Formula	Theory	Remark	Work of separation [J/m²]
Ru(0001) on ThO2(111) (fluorite structure)	ML-r²SCAN+rVV10	this method failed a lab check	1.4
interface between TiN (001) and Si-terminated X1 oxyorthosilicate-type La₂SiO₅ (010)	ML-r²SCAN+rVV10	this method failed a lab check	1.0
La(001) on N-ended TaN(10−12) (tungsten carbide structure)	ML-r²SCAN+rVV10	this method failed a lab check	2.9
Al3Sc(111) on TiSi2(010) (C54 structure)	ML-r²SCAN+rVV10	this method failed a lab check	2.5
interface between CoAl (110) and rock salt-type VC (110)	ML-r²SCAN+rVV10	this method failed a lab check	4.3
interface between Ir (111) and rock salt-type ZrN (110)	ML-r²SCAN+rVV10	this method failed a lab check	4.1
interface between CuAu (101) and scheelite-type BaWO₄ (001)	ML-r²SCAN+rVV10	this method failed a lab check	0.5
Pd(111) on Mo-ended Mo3Si(110) (A15 structure)	ML-r²SCAN+rVV10	this method failed a lab check	4.8
interface between Au (001) and Sn-terminated 211 MAX-type Zr₂SnC (0001)	ML-r²SCAN+rVV10	this method failed a lab check	2.5
interface between RuAl (110) and SiC (110) (zinc blende type)	ML-r²SCAN+rVV10	this method failed a lab check	3.6
interface between W (110) and Mo-terminated cubic perovskite-type SrMoO₃ (001)	ML-r²SCAN+rVV10	this method failed a lab check	3.3
interface between Sb (0001) and molybdenum disilicide-type WSi₂ (001)	ML-r²SCAN+rVV10	this method failed a lab check	1.1
interface between La (111) and GeO₂ (100) (rutile type)	ML-r²SCAN+rVV10	this method failed a lab check	3.4
interface between W (110) and calcium hexaboride-type YB₆ (111)	ML-r²SCAN+rVV10	this method failed a lab check	3.5
interface between Ca (001) and FeB-type ZrSi (210)	ML-r²SCAN+rVV10	this method failed a lab check	1.6
Rh(111) on N-ended Ta2N(0001) (ε-Fe2N structure)	ML-r²SCAN+rVV10	this method failed a lab check	2.7